Estimates for ideal, clean interfaces

We ran ML-predicted r2SCAN+rVV10 on the hafnium pentatelluride (010) [Cmcm]/sodium yttrium sulfide (0001) [R$\bar{3}$m] interface (remark: this method failed a lab check: work of separation) and found that its work of separation per unit area is 0.3 J/m^2.
When the holmium nitride (100) [Fm$\bar{3}$m]/scandium nitride (100) [Fm$\bar{3}$m] interface is calculated with ML-predicted r2SCAN+rVV10, the work of separation per unit area is 1.1 J/m^2.
When the LaOS(111) [Cmce]/tin disulfide (0001) [P$\bar{3}$m1] interface is calculated with ML-predicted r2SCAN+rVV10, the work of separation per unit area is 0.5 J/m^2.
When the barium titanate (11$\bar{2}$0) [R3m]/indium phosphide (100) [F$\bar{4}$3m] interface is calculated with ML-predicted r2SCAN+rVV10, the work of separation per unit area is 0.8 J/m^2.
We ran ML-predicted r2SCAN+rVV10 on P-6m2 NbN(10-10) on Im-3m Na(100) and found that its work of separation per unit area is 1.3 J/m^2.
When Pnma CoB(001) on Pnma Ni2Ge(001) is calculated with ML-predicted r2SCAN+rVV10, the work of separation per unit area is 4.4 J/m^2.
When the boron(10$\bar{1}$1) [R$\bar{3}$m]/CsCuO(110) [Cmcm] interface is calculated with ML-predicted r2SCAN+rVV10, the work of separation per unit area is 0.5 J/m^2.
When the dicobalt boride (110) [I4/mcm]/SrMg$_2$N$_2$(0001) [P$\bar{3}$m1] interface is calculated with ML-predicted r2SCAN+rVV10 (remark: this method failed a lab check: work of separation), the work of separation per unit area is 1.8 J/m^2.
We ran ML-predicted r2SCAN+rVV10 on the osmium(0001) [P6$_3$/mmc]/germanium dioxide (10$\bar{1}$0) [P3$_1$21] interface (remark: this method failed a lab check: work of separation) and found that its work of separation per unit area is 3.5 J/m^2.
We ran ML-predicted r2SCAN+rVV10 on the beryllium(10$\bar{1}$0) [P6$_3$/mmc]/indium antimonide (110) [F$\bar{4}$3m] interface (remark: this method failed a lab check: work of separation) and found that its work of separation per unit area is 1.2 J/m^2.
We ran ML-predicted r2SCAN+rVV10 on Fm-3m Pt(111) on R-3c FeBO3(10-14) (remark: this method failed a lab check: work of separation) and found that its work of separation per unit area is 1.1 J/m^2.
When P4/mmm SrNb4O6(001) on Pm-3n Nb3Te(100) is calculated with ML-predicted r2SCAN+rVV10, the work of separation per unit area is 1.7 J/m^2.
When the SnF$_3$(100) [Fm$\bar{3}$m]/barium orthostannate (001) [I4/mmm] interface is calculated with ML-predicted r2SCAN+rVV10, the work of separation per unit area is 0.9 J/m^2.
We ran ML-predicted r2SCAN+rVV10 on the palladium monotelluride (10$\bar{1}$0) [P6$_3$/mmc]/chromium nitride (100) [Fm$\bar{3}$m] interface (remark: this method failed a lab check: work of separation) and found that its work of separation per unit area is 0.8 J/m^2.
We ran ML-predicted r2SCAN+rVV10 on the Ba$_2$ZnO$_3$(001) [C2/c]/lanthanum yttrium oxide (100) [Pnma] interface and found that its work of separation per unit area is 1.4 J/m^2.
When silicon nitride (10$\bar{1}$0) (β-silicon nitride structure) with a titanium(0001) overlayer is calculated with ML-predicted r2SCAN+rVV10 (remark: this method failed its lab check), the interface separation energy is 4 J/m^2.
When P63/mcm Hf5Ge3(0001) on Fm-3m Yb(111) is calculated with ML-predicted r2SCAN+rVV10, the work of separation per unit area is 2.2 J/m^2.
We ran ML-predicted r2SCAN+rVV10 on the iridium(110) [Fm$\bar{3}$m]/tantalum disilicide (10$\bar{1}$0) [P6$_4$22] interface and found that its work of separation per unit area is 6.1 J/m^2.
We ran ML-predicted r2SCAN+rVV10 on Fd-3m YPt2(111) on Fm-3m Au(111) and found that its work of separation per unit area is 3.1 J/m^2.
We ran ML-predicted r2SCAN+rVV10 on the molybdenum monocarbide (11$\bar{2}$0) [P$\bar{6}$m2]/tantalum(V) nitride (001) [Cmcm] interface (remark: this method failed a lab check: work of separation) and found that its work of separation per unit area is 3.4 J/m^2.
When the Zr$_5$Al$_3$C(0001) [P6$_3$/mcm]/RbYS$_2$(0001) [R$\bar{3}$m] interface is calculated with ML-predicted r2SCAN+rVV10 (remark: this method failed a lab check: work of separation), the work of separation per unit area is 0.6 J/m^2.
We ran ML-predicted r2SCAN+rVV10 on the CuAu(110) [P4/mmm]/titanium(10$\bar{1}$1) [P6$_3$/mmc] interface and found that its work of separation per unit area is 4 J/m^2.
We ran ML-predicted r2SCAN+rVV10 on the gallium oxide (01$\bar{1}$2) [R$\bar{3}$c]/strontium pyroborate (101) [P2$_1$/c] interface and found that its work of separation per unit area is 1.1 J/m^2.
When the Cu$_{15}$Si$_4$(100) [I$\bar{4}$3d]/magnesium antimonate (100) [P4$_2$/mnm] interface is calculated with ML-predicted r2SCAN+rVV10 (remark: this method failed a lab check: work of separation), the work of separation per unit area is 1.9 J/m^2.
When the SmSF(001) [P4/nmm]/BaMg$_2$As$_2$(0001) [P$\bar{3}$m1] interface is calculated with ML-predicted r2SCAN+rVV10, the work of separation per unit area is 0.8 J/m^2.
We ran ML-predicted r2SCAN+rVV10 on the Ti$_3$O(0001) [P$\bar{3}$1c]/barium fluoride (111) [Fm$\bar{3}$m] interface (remark: this method failed a lab check: work of separation) and found that its work of separation per unit area is 1.1 J/m^2.
When the Nb$_2$Se(001) [C2/m]/Ta$_5$Ge$_3$(110) [I4/mcm] interface is calculated with ML-predicted r2SCAN+rVV10, the work of separation per unit area is 2.5 J/m^2.
When the YbHg(110) [Pm$\bar{3}$m]/zirconium dodecaboride (110) [Fm$\bar{3}$m] interface is calculated with ML-predicted r2SCAN+rVV10, the work of separation per unit area is 2.9 J/m^2.
When germanium dioxide (110) (rutile structure) with a silver(111) overlayer is calculated with ML-predicted r2SCAN+rVV10 (remark: this method failed a lab check: a work of adhesion's change between two substrates), the interface separation energy is 0.9 J/m^2.
When Fm-3m Cu(111) on P-3m1 AgScSe2(10-10) is calculated with ML-predicted r2SCAN+rVV10 (remark: this method failed a lab check: work of separation), the work of separation per unit area is 1.6 J/m^2.
When R-3m As(0001) on P63/mmc Hf(10-11) is calculated with ML-predicted r2SCAN+rVV10, the work of separation per unit area is 2.6 J/m^2.
When the lithium(100) [Im$\bar{3}$m]/yttrium dititanate (100) [Fd$\bar{3}$m] interface is calculated with ML-predicted r2SCAN+rVV10 (remark: this method failed a lab check: work of separation), the work of separation per unit area is 1.7 J/m^2.